Surrogate-model predictions

[ML-HSE06] 4H-SiC [No. 186], Al_{Si}–Be_{i} complex: binding energy (positive means attraction) for (Al_{Si}-Be_{i})^• from Al_{Si}′ + Be_{i}^•• = 1.57 eV
[surrogate HSE06] o-HfO2 [No. 29], Sr_{Hf}–F_{i} complex (remark: shallow levels aren't counted): E(0/-1) - E_VBM = 0.93 eV
[surrogate HSE06] diamond cubic Si [Fd-3m], F on Si's site next to S on Si's site: binding energy (positive means attraction) for (F_{Si}-S_{Si})^× from F_{Si}^× + S_{Si}^× = 2.97 eV
[ML-HSE06] diamond-cubic Ge, As_{Ge}–Sr_{Ge} complex: binding energy (positive means attraction) for n-type limit, E_F = E_c = 1.15 eV
[ML-r2SCAN] ZrO2 [No. 137], diffusion of interstitial hafnium, tetragonal, net charge +4: migration barrier = 2.51 eV
[surrogate HSE06] beta-Ga2O3 [C2/m], S on O's site next to Ta on Ga's site (remark: shallow levels aren't counted): E(+1/0) - E_VBM = 3.67 eV
[surrogate HSE06] wurtzite GaN, In_{Ga}–v_{Ga} complex (remark: shallow levels aren't counted): E(+1/0) - E_VBM = 0.69 eV